Estimated by a model fitted to DFT

compound  functional  remark  W_sep [J m⁻²]
cubic lead sulfide (111) covered by trigonal silicon ditelluride (0001)  ML-predicted r2SCAN+rVV10  this method failed a lab check: work of separation  0.23
cubic MgAu (110) covered by tetragonal MnIr (110)  ML-predicted r2SCAN+rVV10  -  3.03
orthorhombic germanium monosulfide (001) covered by bcc tantalum (110)  ML-predicted r2SCAN+rVV10  this method failed a lab check: work of separation  2.51
columbite calcium metaniobate (010) covered by hexagonal tungsten diboride (0001)  ML-predicted r2SCAN+rVV10  this method failed a lab check: work of separation  2.11
spinel magnesium scandium sulfide (110) covered by orthorhombic yttrium fluoride (010)  ML-predicted r2SCAN+rVV10  -  0.5
trigonal magnesium iodide (0001) covered by tetragonal Ba2OTe (001)  ML-predicted r2SCAN+rVV10  -  0.23
hexagonal zirconium diboride (10-11) covered by 413 MAX phase AlTi4N3 (0001)  ML-predicted r2SCAN+rVV10  -  4.14
P213 PtAl(110) on Fm-3m Co2FeAl(110)  ML-predicted r2SCAN+rVV10  -  3.48
Pnma TiSi(110) on I41/a CaWO4(001)  ML-predicted r2SCAN+rVV10  this method failed a lab check: work of separation  0.82
fcc nickel (110) covered by orthorhombic platinum silicide (100)  ML-predicted r2SCAN+rVV10  -  4.21
Fm-3m Ag(100) on P6/mmm ZrB2(11-20)  ML-predicted r2SCAN+rVV10  -  2.57
orthorhombic nickel monosilicide (001) covered by hcp thallium (10-11)  ML-predicted r2SCAN+rVV10  -  1.44
rhombohedral RbDyO2 (10-11) covered by hcp osmium (10-10)  ML-predicted r2SCAN+rVV10  this method failed a lab check: work of separation  1.28
orthorhombic palladium monogermanide (011) covered by hexagonal scandium diboride (0001)  ML-predicted r2SCAN+rVV10  -  3.05
cubic TiRu (100) covered by body-centered tetragonal indium (101)  ML-predicted r2SCAN+rVV10  -  3.76
orthorhombic V2B3 (010) covered by cubic YMg (100)  ML-predicted r2SCAN+rVV10  -  2.73
fcc copper (110) covered by rock-salt terbium arsenide (100)  ML-predicted r2SCAN+rVV10  -  1.88
fcc aluminum (110) covered by trigonal Ti3O (10-11)  ML-predicted r2SCAN+rVV10  -  3.75
rhombohedral SmSI (0001) covered by tetragonal tellurium dioxide (110)  ML-predicted r2SCAN+rVV10  -  0.2
orthorhombic Sr2SnS4 (100) covered by cubic BaMoO3 (100)  ML-predicted r2SCAN+rVV10  this method failed a lab check: work of separation  1.07
1T-PdTe2 (0001) covered by cubic scandium antimonide (100)  ML-predicted r2SCAN+rVV10  -  0.62
cubic lanthanum tristannide (100) covered by monoclinic Nb2Se (001)  ML-predicted r2SCAN+rVV10  -  1.22
α-Ti3AlC2 (0001) covered by cubic zirconium dodecaboride (110)  ML-predicted r2SCAN+rVV10  -  5.35
monoclinic calcium orthovanadate (201) covered by rhombohedral PdCoO2 (0001)  ML-predicted r2SCAN+rVV10  this method failed a lab check: work of separation  1.73
Fm-3m CoSi2(111) on P4/mbm Nb3B2(100)  ML-predicted r2SCAN+rVV10  -  3.82
orthorhombic indium oxyfluoride (011) covered by orthorhombic Ba2ZnAs2 (010)  ML-predicted r2SCAN+rVV10  -  1.49
tetragonal lead chlorofluoride (001) covered by orthorhombic calcium orthostannate (010)  ML-predicted r2SCAN+rVV10  -  0.68
I41/a SrWO4(101) on P-3m1 La2O3(0001)  ML-predicted r2SCAN+rVV10  -  0.76
L12 HfIr3 (110) covered by hexagonal NdGa2 (10-12)  ML-predicted r2SCAN+rVV10  -  4.34
orthorhombic LiC (011) covered by β′-NbRu (101)  ML-predicted r2SCAN+rVV10  this method failed a lab check: work of separation  2.09
ferroelectric orthorhombic zirconia (100) covered by A15 Nb3Au (110)  ML-predicted r2SCAN+rVV10  this method failed a lab check: work of separation  2.58
fcc gold (111) covered by hexagonal Nb5N6 (0001)  ML-predicted r2SCAN+rVV10  -  2.64